Formula & Symmetry & System & Functional & Remark & Result \\
\hline
a-(MgO)0.602(Al2O3)0.12(SiO2)0.193(Na2O)0.084 & - & - & ML-r2SCAN+rVV10 & a learned potential made the glass & material density 2.80 g/cc \\
Zr2Ti3Ge5 & P2/m & Ge and Ti on each other's sites, charge: 0 & ML-DFT (r2SCAN) & - & defect formation energy E_form of a closely spaced antisite pair 3.09 eV \\
AlAuCs(01-12) surface & P-3m1, trigonal & - & ML-DFT (LDA) & - & electron work function 2.67 eV \\
amorphous SiO2/HfO2 with a mixed-oxide dipole layer (50% Ca, 50% U) & - & - & ML-DFT (r2SCAN) & a learned potential made the glass; this method failed a lab check; the HfO2 is largely crystalline & V_th shift -0.382 V \\
IrSr2O3 & Immm, orthorhombic & - & ML-DFT-PBEsol & - & shear modulus 67 GPa \\
a-(SiO2)0.81(GeO2)0.164(Na2O)0.026 & - & - & ML-r2SCAN+rVV10 & a learned potential made the glass & tensile modulus 62 GPa \\
CdRb2P2S6 & P21/c, monoclinic & oxygen substitutional on phosphorus, in the growth that favours it most & ML-r2SCAN+rVV10 with HSE06 band edges & further charges may be stable & formation energy ΔE_f with the Fermi level at the center of the bandgap 2.29 eV \\
PdNiLa3(02-21) surface & R3, rhombohedral & - & ML-DFT (r2SCAN) & - & surface energy σ 0.83 J/m2 \\